# Approximate values from a learned model for possibly hypothetical materials (not simulated directly)

According to ML-r2SCAN+rVV10, Zr<sub>2</sub>SeO<sub>3</sub> (space group P-3m1) has a Debye temperature θ<sub>D</sub> from the average phonon frequency of 597 K. At the ML-r2SCAN level, NiHfNb2O8 (space group I-4m2) shows a Debye temperature θ<sub>D</sub> from the average phonon frequency of 705 K. At the ML-r2SCAN+rVV10 level, rock-salt gadolinium antimonide shows a Debye temperature θ<sub>D</sub> from the average phonon frequency of 207 K. According to ML-r2SCAN, Zn2ScN3 (space group Cmc21) has a Debye temperature θ<sub>D</sub> from the average phonon frequency of 680 K. According to ML-r2SCAN, Tm2Hf2Te7 (space group Fd-3m) has a Debye temperature θ<sub>D</sub> from the average phonon frequency of 190 K. According to ML-r2SCAN, AgSe<sub>2</sub>O<sub>7</sub> (space group P-1) has a Debye temperature θ<sub>D</sub> from the average phonon frequency of 720 K. At the ML-r2SCAN level, K<sub>3</sub>CeGd<sub>4</sub>SO<sub>8</sub> (space group R-3m) shows a Debye temperature θ<sub>D</sub> from the average phonon frequency of 462 K. At the ML-r2SCAN level, Bi<sub>3</sub>As<sub>6</sub>POs<sub>2</sub>Pd<sub>3</sub> (space group Pc) shows a Debye temperature θ<sub>D</sub> from the average phonon frequency of 295 K. At the ML-r2SCAN level, AuSbO<sub>4</sub> (space group C2/c) shows a Debye temperature θ<sub>D</sub> from the average phonon frequency of 734 K. According to ML-r2SCAN, Sc<sub>3</sub>Al<sub>5</sub>O<sub>12</sub> (space group Pmn2<sub>1</sub>) has a Debye temperature θ<sub>D</sub> from the average phonon frequency of 866 K. At the ML-r2SCAN level, CsNaAl<sub>2</sub>H<sub>8</sub> (space group P2<sub>1</sub>) shows a Debye temperature θ<sub>D</sub> from the average phonon frequency of 1400 K. According to ML-r2SCAN, VTa<sub>3</sub> (space group Fm-3m) has a Debye temperature θ<sub>D</sub> from the average phonon frequency of 268 K. At the ML-r2SCAN+U level, BaCaMo<sub>2</sub>W<sub>2</sub>O<sub>12</sub> (space group Pm) shows a Debye temperature θ<sub>D</sub> from the average phonon frequency of 697 K. According to ML-r2SCAN, chromium trioxide (space group P4<sub>2</sub>/mbc) has a Debye temperature θ<sub>D</sub> from the average phonon frequency of 830 K. According to ML-r2SCAN+rVV10, NaTa3SnO9 (space group Pbcm) has a Debye temperature θ<sub>D</sub> from the average phonon frequency of 652 K. At the ML-r2SCAN+U level, RbSr<sub>2</sub>Cr<sub>2</sub>F<sub>11</sub> (space group I4/mmm) shows a Debye temperature θ<sub>D</sub> from the average phonon frequency of 506 K.